Properties predicted by machine learning for known or invented materials (not first-principles results).

Crystal; Symmetry; System; Theory; Remark; Result
interface between PtBi2 and Ge(111); -; -; ML-DFT (r2SCAN); -; interfacial energy γ 0.55 J/m²
TiNbAu2Ge4; P4mm, no. 99; -; ML-DFT (r2SCAN); -; ωp 3.05 eV
GaLuAs2; P3m1, no. 156; As vacancy (V_As); ML-hybrid DFT (HSE06); further charges may be stable; transition level ε(1+/0) measured from the VBM 0.59 eV
NiGaTe2; R-3m; (11-26) surface; ML-r²SCAN+rVV10; -; E_vac − EF 4.75 eV
a-Al-Sr-Hf-O (cation ratio Al:Sr:Hf = 61:33:6); -; -; ML-DFT (r2SCAN); a learned potential made the glass; total dielectric constant (electronic + ionic) 10.4
4M-YSeF; -; (100) face, from the bulk band edges; ML-hybrid DFT (HSE06); -; E_vac − E_VBM 6.20 eV
a-Si20.8Ti15.7O45.2N18.4; -; -; ML-hybrid DFT (HSE06); a learned potential made the glass; estimated band gap including tail states 3.00 eV
interface between CoSi2 and ZnSe(110); -; -; ML-DFT (r2SCAN); -; interfacial energy γ 1.72 J/m²